A fitted model's guesses (not first-principles results).

ML-r2SCAN run on LaBTeO₆(21̄1̄2) surface (P312, no. 149) finished: ionization potential = 6.69 eV
ML-r2SCAN run on Mg₃Pt₅ (Cmmm, no. 65) finished: intraband plasma frequency = 4.91 eV
ML-r²SCAN+rVV10 run on CdBr₂O₆ in bilayer form (remark: this method failed a lab check) finished: separation work = 0.557 J m-2
ML-r2SCAN run on melt-quenched amorphous Zr-La-O (cation ratio Zr:La = 86:14) (remark: a learned potential made the glass) finished: εs = 24.3
ML-r2SCAN run on Ca₂RhAuIn₄ (Amm2, no. 38) finished: intraband plasma frequency = 4.43 eV
ML-r2SCAN run on melt-quenched amorphous Ge₂₃.₄Al₁₂.₆O₆₀.₈N₃.₂ (remark: a learned potential made the glass) finished: predicted Eg including tail states = 3.29 eV
ML-r2SCAN run on Ba₁₂Sr₆TiGe₂O₃₀ (P23, no. 195) finished: predicted bandgap energy = 3.19 eV
ML-HSE06 run on BaAg₂PbS₃ (P2₁/c, no. 14) finished: predicted bandgap energy = 2.24 eV
ML-r²SCAN on a learned potential's paths run on InZrSbO₆ (P4₂nm, no. 102), Zrᵢ migration, ion charge: 2, path: the easiest finished: migration barrier = 2.01 eV
ML-r2SCAN run on melt-quenched amorphous gallium zinc oxide (Ga₀.₅₁Zn₀.₄₉O₁.₂₅₅) (remark: a learned potential made the glass) finished: εs = 11.9
an ML model of a dielectric-dependent hybrid + SOC run on junction between β-Al₀.₇₅In₀.₅Ga₀.₇₅O₃ and β-Ga₁.₅Al₀.₅O₃ grown on β-Al₁.₅Ga₀.₅O₃(2̄01) (remark: this method failed a lab check) finished: CBO (β-Al₀.₅Ga₁.₅O₃ relative to β-Al₀.₇₅In₀.₅Ga₀.₇₅O₃) = 0.34 eV
ML-r²SCAN+rVV10 with HSE06 band edges run on rhombohedral NaScO₂(101̄4) covered by hexagonal K₃As(0001) finished: VBO (K₃As relative to NaScO₂) = 3.11 eV